Values estimated by a neural network (not calculations).

compound  space group  case  theory  remark  result
VZn₃Fe₆Pt₂I₆  I4/mmm, tetragonal  -  ML-DFT (r2SCAN)  -  predicted bandgap energy 0.00 eV
Pm3̄m YZn(110) deposited on R3̄m RbErO₂(0001)  -  -  ML-r²SCAN+rVV10 with HSE06 band edges  this method failed a lab check; 4f levels left out  ΦBn 4.48 eV
In₀.₃₁₂₅Al₀.₆₈₇₅As–In₀.₁₈₇₅Al₀.₈₁₂₅As₀.₆₈₇₅Sb₀.₃₁₂₅ heterointerface, (001) orientation, at the in-plane lattice constant of InP  -  -  ML-HSE06 + SOC  this method failed a lab check  valence band offset ΔEv (positive if lower in In₀.₁₈₇₅Al₀.₈₁₂₅As₀.₆₈₇₅Sb₀.₃₁₂₅) -0.26 eV
Ag₂Sn₆Ga₂As₇Te₃  C2, monoclinic  -  ML-DFT (r2SCAN)  -  ΔEf -0.13 eV atom⁻¹
TiPTe(011) surface  Pnma, orthorhombic  -  ML-r²SCAN+rVV10  -  workfunction 4.98 eV
MnSb₂S₄  Pnma, orthorhombic  -  ML-DD-r²SCANH with spin-orbit coupling  -  predicted bandgap energy 1.68 eV
V14S5  Pnma  V and S on each other's sites, charge: 0  ML-DFT (r2SCAN)  -  swap energy ΔE_swap for two nearby atoms 2.08 eV
TiZn₃/InAlP₂(001)  -  -  ML-r²SCAN with HSE06 band edges  this method failed a lab check  ΦBn 0.99 eV
Ti2V3Ag3TeMo3O24  P-1  -  ML-hybrid DFT (HSE06)  -  predicted bandgap energy 2.86 eV
boron silicon oxynitride glass (Si/(B+Si) = 0.42, N/(N+O) = 0.45)  -  -  ML-r²SCAN+rVV10  a learned potential made the glass  Young's modulus 90 GPa
Se₀.₄₅Te₀.₃₆Si₀.₁₄Ge₀.₀₅ glass  -  -  an ML model of a learned potential  -  mass density ρm 4.30 g/cm³
ZnGaInOx glass (Zn:Ga:In = 46:36:18)  -  -  ML-r²SCAN+rVV10  a learned potential made the glass  Young's modulus 99 GPa
Se₀.₄₄Si₀.₂₉As₀.₂₇ glass  -  -  ML-r²SCAN+rVV10  a learned potential made the glass  material density 3.59 g/cm³
Sr₂BeY₂O₇  P4̄2₁m, tetragonal  -  ML-DFT (r2SCAN)  -  effective mass of electrons 1.36 m_0
Ge₀.₈₄Te₀.₁₆ glass  -  -  ML-r²SCAN+rVV10  a learned potential made the glass  Young's modulus 59 GPa
BaCaNb₄O₁₂  P4/mmm, tetragonal  -  ML-hybrid DFT (HSE06)  -  predicted bandgap energy 2.81 eV